Estimated by a model fitted to DFT

3C-SiC, migration of the As_C–V_C pair, charge state 0 by ML-estimated hybrid DFT (HSE06) -> migration barrier 4.79 eV
monoclinic HfO2 (space group P21/c, No. 14), F_i-K_Hf pair by ML-hybrid DFT (HSE06) (remark: shallow levels aren't counted) -> E(0/−2) - E_VBM 1.26 eV